Estimates for ideal, clean interfaces

CoSi(110) grown on InAs(110) was studied in ML-estimated r2SCAN+rVV10 (remark: this method failed a lab check: work of separation), where its work of separation equals 1.47 J/m².
Within ML-estimated r2SCAN+rVV10, ThSe$_{2}$(100) grown on Te(10$\bar{1}$0) is found to have a work of separation of 0.21 J/m².
Al(100) grown on YGe(111) was studied in ML-estimated r2SCAN+rVV10, where its work of separation equals 1.79 J/m².
Within ML-estimated r2SCAN+rVV10, Fm-3m PtSn2(110) on I-42m V3S(100) is found to have a work of separation of 2.31 J/m².
Within ML-estimated r2SCAN+rVV10, WB$_{2}$(0001) grown on NdB$_{6}$(111) is found to have a work of separation of 3.87 J/m².
Bi(0001)/rock salt-structured NbC(001) was studied in ML-estimated r2SCAN+rVV10 (remark: this method has passed no lab check, and failed one on pairs that react), where its work of separation equals 0.72 J/m².
Within ML-estimated r2SCAN+rVV10, Fe(111) grown on Sm$_{2}$O$_{2}$Te(101) (remark: this method failed a lab check: work of separation) is found to have a work of separation of 1.83 J/m².
Within ML-estimated r2SCAN+rVV10, Fm-3m ThN(111) on P-3m1 Sc2C(01-11) is found to have a work of separation of 2.24 J/m².
As(0001) grown on PtCoO$_{2}$(0001) was studied in ML-estimated r2SCAN+rVV10, where its work of separation equals 3.53 J/m².
Within ML-estimated r2SCAN+rVV10, Au(100) grown on SrSnO$_{3}$(101) (remark: this method failed a lab check: work of separation) is found to have a work of separation of 1.17 J/m².
Fe$_{4}$N(110) grown on ScAuSn(110) was studied in ML-estimated r2SCAN+rVV10 (remark: this method failed a lab check: work of separation), where its work of separation equals 2.62 J/m².
Within ML-estimated r2SCAN+rVV10, Pd$_{3}$Sn(100) grown on ZrIr$_{3}$(100) is found to have a work of separation of 5.26 J/m².